## hexagonal InGaO3 (0001) grown on hexagonal ZnO (0001)B, lattice match 3
ML-r²SCAN+rVV10 results
remark: this method failed a lab check
work of separation: 1.8 J/m²

## Fm-3m AcH2(111) on Pmc21 AlGaN2(100) [wurtzite (11-20)]
ML-r²SCAN+rVV10 results
remark: this method failed a lab check
work of separation: 1.8 J/m²

## body-centered cubic Li (100) grown on TiO2 (101) [I41/amd]
ML-r²SCAN+rVV10 results
remark: this method failed a lab check
work of separation: 1.9 J/m²

## cubic ZnTe (110) grown on monoclinic Cu2GeSe3 (010)
ML-r²SCAN+rVV10 results
remark: this method failed a lab check
work of separation: 0.5 J/m²

## Fd-3m MgCu2(100) on P42/mnm PtO2(100)
ML-r²SCAN+rVV10 results
remark: this method failed a lab check
work of separation: 3.9 J/m²

## α-Co2Si (100) grown on cubic LaRu2 (100)
ML-r²SCAN+rVV10 results
remark: this method failed a lab check
work of separation: 4.5 J/m²

## chalcopyrite AgGaTe2 (101) grown on cubic AlP (110)
ML-r²SCAN+rVV10 results
remark: this method failed a lab check
work of separation: 0.6 J/m²

## C2/m NbAs2(20-1) on Fm-3m YSb(100)
ML-r²SCAN+rVV10 results
remark: this method failed a lab check
work of separation: 1.1 J/m²

## rhombohedral As (0001) grown on cubic LaP (100)
ML-r²SCAN+rVV10 results
remark: this method failed a lab check
work of separation: 0.6 J/m²

## F-43m AlP(110) on Pnma Bi2S3(100)
ML-r²SCAN+rVV10 results
remark: this method failed a lab check
work of separation: 0.6 J/m²

## cubic TiN (100) grown on hexagonal Ta2AlC (0001)
ML-r²SCAN+rVV10 results
remark: this method failed a lab check
work of separation: 3.0 J/m²

## Pnma CaTiO3(100) on P4/nmm CaHI(001)
ML-r²SCAN+rVV10 results
remark: this method failed a lab check
work of separation: 0.3 J/m²

## P6/mmm SrPd5(10-10) on F-43m CdS(110)
ML-r²SCAN+rVV10 results
remark: this method failed a lab check
work of separation: 1.8 J/m²

## cubic FeCo (110) grown on orthorhombic ScSi (010)
ML-r²SCAN+rVV10 results
remark: this method failed a lab check
work of separation: 2.8 J/m²

## orthorhombic FeSe2 (101) grown on TiO2 (110) [P42/mnm]
ML-r²SCAN+rVV10 results
remark: this method failed a lab check
work of separation: 0.5 J/m²

## rhombohedral Al2O3 (0001) grown on cubic BaSnO3 (100), lattice match 2
ML-r²SCAN+rVV10 results
remark: this method failed a lab check
work of separation: 2.1 J/m²